Values estimated by a neural network for known or invented materials:

Calculations on NaAgCoSnS₄ (Pc) with ML-r²SCAN yield a magnetic moment of 0.000 μB/atom.
Calculations on Mg₄SnNa₂ (R3̄m) with ML-r²SCAN yield an optical absorption per unit volume of a small spherical particle in water between 400 and 700 nm of 13.0 μm²/μm³.
Calculations on the point defect Biᵢ in Li₂₁Bi₃Te₄S₂ (P4/nmm) (at the defect's most favorable μ limit) with ML-r2SCAN with HSE06 band edges (remark: further charges may be stable) yield a formation energy E_f of the defect with charge 0 for a Fermi level at the top of the valence band of 2.94 eV.
Calculations on HfTe2F8 (C2/m) with ML-HSE yield a birefringence Δn of 0.371.
Calculations on C₈H₆ClN₃Zn₂S₄ (P1̄) with ML-r2SCAN+rVV10 shifted to the HSE06 gap yield a birefringence at 589 nm of 0.36.
With ML-r2SCAN+rVV10 shifted to the HSE06 gap, we obtain for C20H17NO (P-1) an absorption threshold for vertical transitions at α = 1 μm⁻¹ of 3.48 eV.
Calculations on Mg₂ZnTe₃ (P4₂/mbc) with ML-r²SCAN yield a magnetic moment of 0.000 μB/atom.
With ML-r2SCAN+rVV10, we obtain for ordered PdSb₀.₅As₁.₅ (P3̄m1) a lowest plasmon frequency of 18.1 eV.